Values estimated by a neural network for materials that may not exist:

TiSi in Pnma
functional: ML-r2SCAN, quasi-harmonic to first order
αV/3 at 300 K (r2SCAN): 8.1 10⁻⁶/K

a-S₄₇Sb₃₄Se₁₀Si₉
functional: ML-r2SCAN+D3
remark: a learned potential made the glass
ΔE_form: -0.29 eV/atom

rhombohedral Hf₃N₁₃Sn₄Ta₅Zr₃ in R3, No. 146
functional: ML-r²SCAN
modulus of elasticity in shear: 64 GPa

amorphous Si59Zr41 oxynitride with 50% N
functional: ML-r2SCAN+rVV10
remark: a learned potential made the glass
mass density: 4.03 g cm⁻³

rhombohedral ordered Ga₀.₅Al₀.₅Te₀.₅S₀.₅ in R3m, No. 160, (0001) surface, from the bulk band edges
functional: ML-r2SCAN+rVV10
valence band maximum below the vacuum level: 5.01 eV

TlSO2Cl in P21, (10-1) surface, from the bulk band edges
functional: ML-r²SCAN
valence band maximum below the vacuum level: 6.55 eV

tetragonal Cu₆S₈TaV in P4̄m2, No. 115, (1 0 1) surface, from the bulk band edges
functional: ML-HSE06
valence band maximum below the vacuum level: 5.50 eV

CuAu-I-type MnPt (110)/cubic CaF₂ (111) Schottky contact, lattice match 2
functional: ML-r2SCAN+rVV10 with HSE06 band edges
remark: this method failed a lab check
n-type Schottky barrier height: 3.45 eV

zircon-type NbBO₄ (100)/hexagonal MoTe₂ (0001) junction
functional: ML-r2SCAN+rVV10 with HSE06 band edges
band offset VBM(NbBO₄) − VBM(MoTe₂): -3.58 eV

rhombohedral EuHf₅N₁₁Sc₄ in R3m, No. 160
functional: ML-r²SCAN
estimated energy gap: 0.00 eV

IrO₂ (110)–monolayer MoTe₂ interface
functional: ML-r2SCAN+rVV10 with HSE06 band edges
remark: this method failed a lab check
n-type Schottky barrier height: 1.27 eV

monoclinic Cs₂Li₂S₄U in C2/m, No. 12
functional: ML-r2SCAN+rVV10
electron band mass: 7.9 mₑ